Estimates from a network trained on simulations for possibly hypothetical materials

According to ML-r2SCAN, triclinic HgCu3In2NbGe2S12 in P-1 has a high-frequency dielectric constant of 8.1.